None of the values below was calculated or measured; each is a machine-learned estimate of what the named method would yield. Some random noise has been added.

[ML-predicted DFT-HSE06] The binding energy (positive if they attract) (between neutral defects) for Se on Si's site next to interstitial Zr in zinc-blende SiGe (F-43m, an ordered alloy) is about 1.24 eV.
Applied to B on a host lattice site at the junction of HfGe2 and Ge(001) (remark: an idealized interface), ML-predicted DFT-r2SCAN gives the segregation energy (negative when the best interface site is more stable than a site inside the semiconductor) as -0.24 eV.
The table lists the ML-predicted DFT-HSE06 total complex binding energy (summed formation energies of the neutral constituents minus that of the neutral cluster) for a vacancy whose nearest neighbours include two Al and one N in Si as about 4.7 eV.
With ML-predicted DFT-HSE06, the binding energy Eb (energy released on pairing) for neutral defects for the Bi–Mo complex (Bi_S–Mo_i) in zinc-blende ZnS is 3.4 eV.
Q: What is the ML-predicted DFT-HSE06 binding energy Eb for neutral defects (energy cost of separating the pair) for the (Hfᵢ + Ta_Ge) complex in α-Ge? A: 1.65 eV.
The ML-predicted DFT-HSE06 functional places the complex binding energy for neutral pair from neutral constituents (isolated defects minus complex) for interstitial Cl next to interstitial Ti in 2H-WSe2 (P63/mmc) at 1.9 eV.
For the binding energy (positive if they attract) (between neutral defects) of Bi on O's site next to interstitial Co in ceria (CeO2) (Fm-3m), ML-predicted DFT-HSE06 yields 2.01 eV.
Next is the Ca-Cd pair (Ca$_{Ge}$–Cd$_{Ge}$) in diamond-cubic germanium, where ML-predicted DFT-HSE06 puts the association energy for neutral defects (positive = bound) at 1.4 eV.
Using ML-predicted DFT-HSE06, we find that the neutral-pair binding energy for a complex of Y at a site normally held by W and an added S atom on top of the layer at nearest-neighbour separation in single-layer WS2 is about 0.5 eV.
ML-predicted DFT-r2SCAN relaxed interfacial work of separation for Fe(110) bonded to PtCoO2(11-20) with Si at a coverage of 0.38 ML in between (remark: not checked against measurements): 2.4 J/m2.
According to ML-predicted DFT-r2SCAN, the interfacial segregation energy (energy at the preferred interface site, taking the semiconductor interior as zero) for interstitial Cr located at the Ge(110)/V3Si boundary (remark: an idealized interface) equals -2.9 eV.
At the ML-predicted DFT-HSE06 level, the association energy for neutral pair from neutral constituents (positive if bound) for the Si–H complex (Si_O–H_O) in ceria (cerium dioxide) is -0.7 eV.
Within ML-predicted r2SCAN+rVV10, the impurity-modified work of separation for the Ru(0001)/Ta2O5(100) stack with H impurities at 5.0e14 cm⁻² between the layers (remark: this method failed a lab check: a work of adhesion's change between two substrates) comes to 0.9 J/m2.
When interstitial Na where CuAl meets Si(111) (remark: an idealized interface) is treated with ML-predicted DFT-r2SCAN, the segregation energy per atom (most stable interface position minus a position inside the semiconductor) is about -1.08 eV.
We report the ML-predicted DFT-r2SCAN impurity-modified work of separation for the Pd(111)/corundum-type In2O3(11-20) stack with a sheet density of 5.4e14 Mg atoms per cm² between the layers (remark: not checked against measurements) as about 1.70 J/m2.
The predicted impurity-modified work of separation for Ir(111) deposited over C at an areal density of 9.3 nm^-2 on MoB2(01-12) (remark: not checked against measurements), using ML-predicted DFT-r2SCAN, is about 3.5 J/m2.
The ML-predicted DFT-HSE06 prediction for the binding energy (positive if they attract) (between neutral defects) of Mo on Ge's site next to interstitial vanadium in diamond-cubic Ge (Fd-3m) is 2.18 eV.
If you need the interstitial trapping energy (energy before capture minus energy after, neutral charge states throughout) for the Pd interstitial added to the dopant-decorated vacancy SnV in diamond-cubic Ge (Fd-3m), ML-predicted DFT-HSE06 gives 2.4 eV.
